Within ML-DFT (r2SCAN), amorphous C53Co39B8 at 2.400 g/cm³ (remark: a learned potential made the glass) is found to have a dielectric constant κ (static) of 15.6.

a-TiCN (atomic ratio Ti:C:N = 54:33:13, mass density 2.160 g cm⁻³) was studied in ML-DFT (r2SCAN) (remark: a learned potential made the glass), where its dielectric constant κ (static) equals 16.7.

Within ML-DFT (r2SCAN), a-AgSe (atomic ratio Ag:Se = 58:42) (remark: a learned potential made the glass) is found to have a dielectric constant κ (static) of 20.9.

amorphous La39Zr35Al26 oxide was studied in ML-DFT (r2SCAN) (remark: a learned potential made the glass), where its dielectric constant κ (static) equals 20.7.

a-PSeS (atomic ratio P:Se:S = 8:55:37) was studied in ML-DFT (r2SCAN) (remark: a learned potential made the glass), where its dielectric constant κ (static) equals 6.73.

amorphous Ca48Ba43Si9 oxide was studied in ML-DFT (r2SCAN) (remark: a learned potential made the glass), where its dielectric constant κ (static) equals 15.3.

a-Si–B–Zr–O (19.5 at.% Si, 9.4 at.% B, 5.9 at.% Zr and 65.1 at.% O) was studied in ML-DFT (r2SCAN) (remark: a learned potential made the glass), where its dielectric constant κ (static) equals 5.31.

Within ML-DFT (r2SCAN), amorphous Sb7Se80S13 (remark: a learned potential made the glass) is found to have a dielectric constant κ (static) of 9.5.